Estimated by a model fitted to DFT

{"formula": "LaMg2(111)/BP(111)B junction", "xc": "ML-estimated r²SCAN+rVV10", "remark": "this method failed a lab check: work of separation", "work of separation [J m⁻²]": 3.25}
{"formula": "Pm-3n W(110) on Im-3m Ta(110)", "xc": "ML-estimated r²SCAN+rVV10", "work of separation [J m⁻²]": 5.16}
{"formula": "SrTiN2(001)/TlCl(100) junction", "xc": "ML-estimated r²SCAN+rVV10", "work of separation [J m⁻²]": 0.47}
{"formula": "Na(110) coating on scheelite-structured LiYF4(112)", "xc": "ML-estimated r²SCAN+rVV10", "remark": "this method failed a lab check: a work of adhesion's change between two substrates", "work of separation [J m⁻²]": 0.4}
{"formula": "Au(111)/ZrNi3(0001) junction", "xc": "ML-estimated r²SCAN+rVV10", "work of separation [J m⁻²]": 3.33}
{"formula": "Ru(0001)/BaAgP(0001) junction", "xc": "ML-estimated r²SCAN+rVV10", "remark": "this method failed a lab check: work of separation", "work of separation [J m⁻²]": 1.05}
{"formula": "Ta2N(10-10)/AlTi4N3(0001) junction", "xc": "ML-estimated r²SCAN+rVV10", "work of separation [J m⁻²]": 4.49}
{"formula": "Zn(0001) coating on MnP-structured PtSi(111)", "xc": "ML-estimated r²SCAN+rVV10", "remark": "this method has passed no lab check, and failed one on pairs that react", "work of separation [J m⁻²]": 1.78}
{"formula": "Ce(111) coating on C40-structured TaSi2(11−21)", "xc": "ML-estimated r²SCAN+rVV10", "remark": "this method has passed no lab check, and failed one on pairs that react", "work of separation [J m⁻²]": 3.06}
{"formula": "I23 Bi12GeO20(100) on Pa-3 MgTe2(100)", "xc": "ML-estimated r²SCAN+rVV10", "work of separation [J m⁻²]": 0.7}
{"formula": "δ-NbN(100)/Y2C(0001) junction", "xc": "ML-estimated r²SCAN+rVV10", "work of separation [J m⁻²]": 2.37}
{"formula": "tetragonal MoO2(100)/Pd7Se2(100) junction", "xc": "ML-estimated r²SCAN+rVV10", "work of separation [J m⁻²]": 1.18}
{"formula": "Ir3Si4(100)/VN(100) junction", "xc": "ML-estimated r²SCAN+rVV10", "work of separation [J m⁻²]": 2.04}
{"formula": "Cd(0001) on OsB2(210) (ruthenium diboride structure)", "xc": "ML-estimated r²SCAN+rVV10", "remark": "this method has passed no lab check, and failed one on pairs that react", "work of separation [J m⁻²]": 1.87}
{"formula": "PrMg2(100)/LiH(100) junction", "xc": "ML-estimated r²SCAN+rVV10", "remark": "this method failed a lab check: work of separation", "work of separation [J m⁻²]": 0.71}